## ZnWO3 [Fddd]
ML-r2SCAN+U results
estimated E_gap: 1.36 eV

## Ca2Rh4PtSb3 [P-4m2]
ML-r2SCAN results
estimated E_gap: 0.00 eV

## MgSc2TaC4 [P2/m]
ML-r2SCAN results
estimated E_gap: 0.00 eV

## Li2In2GeS6 [Fdd2]
ML-r2SCAN+rVV10 results
estimated E_gap: 2.59 eV